Estimates for ideal, clean interfaces

Q: What does ML-estimated r²SCAN+rVV10 give for the Co(100) [Fm-3m]/LaH2(110) [Fm-3m] interface?
A: The separation work is 1.78 J/m².

Task: estimate the ML-estimated r²SCAN+rVV10 result for Pm-3m Ni3Ge(111) on I-4 Ni3P(110).
Answer: separation work 3.18 J/m²

Task: estimate the ML-estimated r²SCAN+rVV10 result for the Mo2C(010) [Pbcn]/LiTl(110) [Pm-3m] interface.
Answer: separation work 2.38 J/m²

Q: What does ML-estimated r²SCAN+rVV10 give for the V2B3(010) [Cmcm]/Pm(0001) [P63/mmc] interface?
A: The separation work is 3.24 J/m².

Task: estimate the ML-estimated r²SCAN+rVV10 result for the Sc5Ge3(0001) [P63/mcm]/Pt2Si(101) [I4/mmm] interface.
Answer: separation work 3.27 J/m²

Q: What does ML-estimated r²SCAN+rVV10 give for the AlB2(10-11) [P6/mmm]/SrPd5(10-10) [P6/mmm] interface?
A: The separation work is 3.61 J/m².

Task: estimate the ML-estimated r²SCAN+rVV10 result for R-3m Th3N4(0001) on P-3m1 AgScSe2(0001).
Answer: separation work 1.17 J/m²

Task: estimate the ML-estimated r²SCAN+rVV10 result for the Cr3C(010) [Pnma]/CuAu(110) [P4/mmm] interface.
Answer: separation work 4.1 J/m²

Task: estimate the ML-estimated r²SCAN+rVV10 result for the Fe(110) [Im-3m]/ThSe(100) [Fm-3m] interface.
Answer: separation work 2.55 J/m²

Q: What does ML-estimated r²SCAN+rVV10 give for the YSe(100) [Fm-3m]/Th3N4(0001) [R-3m] interface (remark: this method failed a lab check: work of separation)?
A: The separation work is 1.06 J/m².

Q: What does ML-estimated r²SCAN+rVV10 give for the Si(110) [Fd-3m]/Au2O3(110) [Fdd2] interface?
A: The separation work is 4.88 J/m².

Task: estimate the ML-estimated r²SCAN+rVV10 result for the Co2FeAl(100) [Fm-3m]/Bi2TeO5(100) [Aem2] interface (remark: this method failed a lab check: work of separation).
Answer: separation work 1.48 J/m²